crystal	symmetry	method	result
Na4Bi3RuO16	R3c, no. 161	ML-r²SCAN	mh 9.4 mₑ
Ba2Ge2Te	I-42d	ML-r2SCAN+rVV10	mh 0.85 mₑ
Mg4Be8Se9S3	Pbcn	ML-r2SCAN+rVV10	mh 0.97 mₑ
Cs3K3CuBr8	P63mc	ML-r²SCAN	mh 6.9 mₑ
Y2TiWO8	C2	ML-r²SCAN	mh 2.98 mₑ
Cu2MnHfS4	I-42m, no. 121	ML-HSE06 with spin-orbit coupling where it matters, averaged at 300 K, over all directions	⟨mh*⟩ (HSE06) 2.56 mₑ
LiZr2Cu7MoO11	P63/mcm, no. 193	ML-r2SCAN+U	mh 5.0 mₑ
Cu3Hf2Ta2O12	Pn-3, no. 201	ML-r2SCAN+U	mh 6.1 mₑ
Ba3TaP3O	Pnma, no. 62	ML-r2SCAN+rVV10	mh 1.23 mₑ
Y2Mg2O5	P-3m1, no. 164	ML-r2SCAN, averaged at 300 K, over all directions	avg. mh* 2.05 mₑ
InSnVCl6	P-6, no. 174	ML-r2SCAN+U+rVV10	mh 1.68 mₑ
KNa3Sc8V4O24	Cm, no. 8	ML-r2SCAN+U	mh 7.1 mₑ
Ca9FeO10	C2/m, no. 12	ML-r²SCAN	mh 35 mₑ
MgSeF6	P21/c, no. 14	ML-r²SCAN	mh 5.2 mₑ
Na8TmBi7O16	Amm2, no. 38	ML-r2SCAN+rVV10, without spin-orbit coupling, averaged at 300 K, over all directions	avg. mh* 0.88 mₑ
LaSmSiO5	P21/c, no. 14	ML-r2SCAN+rVV10	mh 3.3 mₑ
Ra4AlTaO8	P21/c, no. 14	ML-r²SCAN	mh 7.7 mₑ
KNaBr2	R-3m	ML-r2SCAN+rVV10	mh 2.69 mₑ
C2H2N10Rb2	P21/c, no. 14	ML-r2SCAN+rVV10	mh 15.3 mₑ
ordered MgSe0.5S0.5	R-3m, no. 166	ML-r²SCAN	mh 0.93 mₑ
CuPS3	P42/mnm	ML-r²SCAN	mh 1.80 mₑ
La3YO6	R-3, no. 148	ML-r2SCAN, averaged at 300 K, over all directions	avg. mh* 5.1 mₑ
IrPSe	Pbca	ML-r²SCAN	mh 0.63 mₑ
MgPbSe2	I-42d, no. 122	ML-r2SCAN+rVV10	mh 0.67 mₑ